# ML estimates for real and hypothetical materials

Formula & Space group & Method & Estimated band-gap energy [eV] \\
\hline
Y4RhZn3 & Pmm2 & ML-r²SCAN & 0.00 \\